Surrogate-model predictions

compound	method	remark	work of separation W_sep [J/m^2]
Cr(110) on Bi2O3(−101) (bismite structure)	surrogate r²SCAN+rVV10	this method failed a lab check: a work of adhesion's change between two substrates	2.09
monoclinic Ga2Se3(010) with a fluorite-type PrH2(110) overlayer	surrogate r²SCAN+rVV10	this method failed a lab check: work of separation	1.51
chalcopyrite AgGaTe2(101) with a β-WP2(010) overlayer	surrogate r²SCAN+rVV10	this method failed a lab check: work of separation	0.62
tetragonal BaTe3(001) with a rhombohedral NaYS2(10-14) overlayer	surrogate r²SCAN+rVV10	-	0.3
Cu(111) on Al-ended AlB2(0001) (aluminium diboride structure)	surrogate r²SCAN+rVV10	this method has passed no lab check, and failed one on pairs that react	3.26
Fm-3m Ir(111) on Pn-3m Ag2O(110)	surrogate r²SCAN+rVV10	this method failed a lab check: work of separation	2.4
cubic NiAl(110) with a NiAs-type RhTe(10-10) overlayer	surrogate r²SCAN+rVV10	-	1.95
cubic RbCl(100) with a hexagonal TaS2(0001) overlayer	surrogate r²SCAN+rVV10	this method failed a lab check: work of separation	0.25